Neural-network predictions:

We ran ML-r²SCAN+rVV10 on niobium(110) in contact with zinc metatitanate (10−14) (ilmenite type) (remark: this method failed a lab check) and found that its work of separation (WoS) is 2.41 J/m2. When trigonal Ti3O(0001)/orthorhombic germanium monosulfide (100) is calculated with ML-r²SCAN+rVV10 (remark: this method failed a lab check), the work of interfacial separation is 3.12 J/m2. When rhombohedral bismuth triiodide (0001) covered by rhombohedral bismuth(01-12) is calculated with ML-r²SCAN+rVV10 with HSE06 band edges (remark: this method failed a lab check), the Schottky barrier height for electrons is -0.28 eV. We ran ML-r²SCAN+rVV10 on monolayer Sb2Te3 on Os(10-10) and found that its ideal work of separation (unrelaxed) is 3.36 J/m2. We ran ML-r²SCAN+U on CsPbMoF6 (Imma) and found that its predicted E_g is 3.45 eV. When the orthorhombic ScAlN2(100) [wurtzite (11-20)]/monoclinic strontium metasilicate (10-1) heterointerface is calculated with ML-r²SCAN+rVV10 with HSE06 band edges, the VBM of ScAlN2 relative to SrSiO3 is 2.93 eV. We ran ML-r2SCAN on melt-quenched amorphous (La2O3)0.425(SiO2)0.425(Al2O3)0.15 (remark: a learned potential made the glass) and found that its predicted electronic band gap taking tail states into account is 4.36 eV. We ran an ML model of a dielectric-dependent hybrid+SOC on PbZrO3/AgNbO3 on NdScO3(001) (remark: this method failed a lab check) and found that its VBM of PbZrO3 relative to AgNbO3 is 0.07 eV. When Ba6Zr2SnSe12 (P6_3) is calculated with ML-r²SCAN+rVV10, the r2SCAN-BTE orientationally averaged lattice thermal conductivity at room temperature in the isotopically pure limit is 0.78 W/m-K. We ran ML-r2SCAN on PtSn on amorphous Al2O3 (remark: a learned potential made the glass) and found that its work of separation W_sep without relaxation is 0.51 J/m2. When a substitutional F impurity at the O site in Li4MoO5 (I4/m) (in the growth that favours it most) is calculated with ML-r²SCAN with HSE06 band edges (remark: further charges may be stable), the defect formation enthalpy with the Fermi energy at midgap is -0.83 eV. When melt-quenched amorphous (SiO2)0.689(SrO)0.181(P2O5)0.09(Al2O3)0.04 is calculated with ML-r²SCAN+rVV10 (remark: a learned potential made the glass), the formation energy is -2.96 eV atom⁻¹. When NbPtSi on BeTe(001) is calculated with ML-r2SCAN, the specific interface energy γ_i is 1.47 J/m2. When amorphous Hf59Al41 oxynitride with 7% N is calculated with ML-r²SCAN+rVV10 (remark: a learned potential made the glass), the material density is 7.48 g/cc. We ran ML-r²SCAN+rVV10 with HSE06 band edges on the orthorhombic Sr2In2O5(100)/tetragonal CuPN2(100) heterointerface, lattice match 3 and found that its VBM of Sr2In2O5 relative to CuPN2 is -0.06 eV. When a (010) slab of LiYMgWN4 (Pc) is calculated with ML-r2SCAN, the VBM depth below vacuum is 4.28 eV. When C20H14OS (P2_1/m) is calculated with ML-r²SCAN+rVV10, the hole mass is 5.8 m0. When Ag2ZrF6 (C2/c) is calculated with ML-r2SCAN, the hole mass is 9.3 m0. When the AuPb2/SiGe(001) interface is calculated with ML-r²SCAN with HSE06 band edges (remark: this method failed a lab check), the Schottky barrier height for electrons is 0.81 eV. We ran ML-r2SCAN on the (101) surface of CuTiTaO5 (Pnma) and found that its VBM depth below vacuum is 5.29 eV. We ran ML-r2SCAN on a (01-1) slab of Na3Y18W3ClO37 (P-1) (from the bulk band edges) and found that its VBM depth below vacuum is 6.10 eV. We ran ML-r²SCAN with HSE06's shift on melt-quenched amorphous (WO3)0.522(La2O3)0.236(ZrO2)0.204(Ta2O5)0.038 (remark: a learned potential made the glass; this method failed a lab check) and found that its predicted optical band gap (Tauc) is 4.41 eV. We ran ML-r²SCAN+U+rVV10 on FeOBr (Pca2_1) and found that its bulk modulus is 22.1 GPa. We ran ML-r²SCAN+rVV10 on orthorhombic TaNi3(010)/tetragonal molybdenum dioxide (100) (remark: this method failed a lab check) and found that its work of interfacial separation is 2.79 J/m2.